Machine-learning estimates for possibly hypothetical materials

[ML-r2SCAN shifted to the HSE06 gap] Sr3TbNb2SbO12 [P-1]: refractive index extrapolated to infinite wavelength = 2.02
[ML-r2SCAN shifted to the HSE06 gap] CaSn(NbO4)2 [P-3]: refractive index extrapolated to infinite wavelength = 1.83
[ML-r2SCAN+U shifted to the HSE06 gap] MgCu2Ni2O5 (magnesium copper nickel oxide) [C2/c]: refractive index extrapolated to infinite wavelength = 2.22
[ML-r2SCAN+rVV10 shifted to the HSE06 gap] C32H16Cl2SiN8 [P-1]: refractive index extrapolated to infinite wavelength = 2.22
[ML-r2SCAN shifted to the HSE06 gap] Ca2NbN3 (calcium niobium nitride) [C2/c]: refractive index extrapolated to infinite wavelength = 2.57
[ML-r2SCAN+rVV10 shifted to the HSE06 gap] lanthanum sulfide bromide (LaSBr) [P21/c]: refractive index extrapolated to infinite wavelength = 2.19
[ML-r2SCAN shifted to the HSE06 gap] HgGa2O4 (mercury gallium oxide) [Fd-3m]: refractive index extrapolated to infinite wavelength = 2.12
[ML-r2SCAN+rVV10 shifted to the HSE06 gap] C20H18Fe3N4O18 [P-1]: refractive index extrapolated to infinite wavelength = 2.02